# Approximate values from a learned model for real and hypothetical materials (not simulated directly)

ML-r2SCAN+rVV10 with HSE06 band edges run on Pbcm CaNb2O4(010)/P2_1/m V2O5(001) interface finished: barrier height for holes going from CaNb2O4 to V2O5 = 2.4 eV
ML-r2SCAN+rVV10 with HSE06 band edges run on Pmc2_1 InGaN2(010) [wurtzite (10-10)]/Fm-3m MgO(100) interface finished: barrier height for holes going from InGaN2 to MgO = 1.5 eV
ML-r2SCAN+rVV10 with HSE06 band edges run on P4/nmm NaMgAs(001)/Pm-3m BaSnO3(100) interface finished: barrier height for holes going from NaMgAs to BaSnO3 = 2.4 eV
ML-r2SCAN+rVV10 with HSE06 band edges run on Pnma CaMnO3(010)/P4_2/mnm TiO2(110) interface finished: barrier height for holes going from CaMnO3 to TiO2 = -0.3 eV
ML-r2SCAN+rVV10 with HSE06 band edges run on Fm-3m Rb2Se(110)/P4/mmm Ca3BN3(110) interface finished: barrier height for holes going from Rb2Se to Ca3BN3 = -1.7 eV
ML-r2SCAN+rVV10 with HSE06 band edges run on Ama2 Sr2SnS4(010)/P-4m2 InGaP2(100) [zincblende (110)] interface finished: barrier height for holes going from Sr2SnS4 to InGaP2 = -1.4 eV
ML-r2SCAN+rVV10 with HSE06 band edges run on Fm-3m CaO(100)/Cmc2_1 ZrGeTe4(010) interface finished: barrier height for holes going from CaO to ZrGeTe4 = -1.2 eV
ML-r2SCAN+rVV10 with HSE06 band edges run on R-3m CuAlO2(01-12) on Fmmm Cs2P3(100) finished: barrier height for holes going from CuAlO2 to Cs2P3 = -1.9 eV